Machine-learning estimates for known or invented materials (not calculations):

| crystal | symmetry | system | method | heat of solution from its element [eV] |
|---|---|---|---|---|
| Ir | Im-3m | dilute Al solute | ML-r2SCAN | -1.78 |
| Sn (tin) | #141 | isolated Mo impurity | ML-r2SCAN | 2.18 |
| omega-phase titanium | - | isolated Si impurity | ML-r2SCAN | -1.32 |
| Nb | Im-3m | dilute Mo solute | ML-r2SCAN | -0.27 |
| Rh (rhodium metal) | - | isolated Co impurity | ML-r2SCAN | 0.16 |
| Mg (magnesium) | #229 | isolated Ba impurity | ML-r2SCAN | 1.41 |
| C (carbon) | #194 | isolated Si impurity | ML-r²SCAN+rVV10 | 4.62 |
| fcc gallium | - | isolated Nb impurity | ML-r2SCAN | -0.50 |
| Mn (manganese) | #213 | isolated Ca impurity | ML-r2SCAN | 1.67 |
| Au (gold) | - | isolated Ta impurity | ML-r2SCAN | 0.41 |
| bcc zinc | - | isolated Ti impurity | ML-r2SCAN | -0.37 |
| Pt (platinum) | #194 | isolated W impurity | ML-r2SCAN | -1.77 |
| Ag (silver) | - | isolated Mo impurity | ML-r2SCAN | 2.63 |
| Ta | Im-3m | dilute Ir solute | ML-r2SCAN | -1.91 |
| Pd (palladium) | - | isolated As impurity | ML-r2SCAN | -0.95 |